Fm-3m RbI(110) on I-42d CuGaSe2(110) by ML-r²SCAN+rVV10 with HSE06 band edges → valence band lineup (RbI measured from CuGaSe2) -1.65 eV
Pna21 BiInO3(100) on Fd-3m Si(111) by ML-r²SCAN+rVV10 with HSE06 band edges → valence band lineup (BiInO3 measured from Si) -1.98 eV
cubic Ca3BiN (100) grown on cubic cesium fluoride (100), lattice match 2 by ML-r²SCAN+rVV10 with HSE06 band edges → valence band lineup (Ca3BiN measured from CsF) 6.52 eV
Pca21 ZrO2(110) on P4mm PbTiO3(210), fit 3 by ML-r²SCAN+rVV10 with HSE06 band edges → valence band lineup (ZrO2 measured from PbTiO3) -1.50 eV
P2/c Lu2WO6(001) on R-3m RbHoSe2(10-11) by ML-r²SCAN+rVV10 with HSE06 band edges (remark: 4f levels left out) → valence band lineup (Lu2WO6 measured from RbHoSe2) -2.80 eV
P21/m PbTi3O7(001) on P42/mnm NiF2(100) by ML-r²SCAN+rVV10 with HSE06 band edges → valence band lineup (PbTi3O7 measured from NiF2) 1.44 eV
hexagonal molybdenum disulfide (0001) grown on hexagonal calcium selenide (10-10) by ML-r²SCAN+rVV10 with HSE06 band edges → valence band lineup (MoS2 measured from CaSe) -0.11 eV
rhombohedral bismuth telluride (0001) grown on cubic boron arsenide (111)B, lattice match 2 by ML-r²SCAN+rVV10 with HSE06 band edges → valence band lineup (Bi2Te3 measured from BAs) -0.59 eV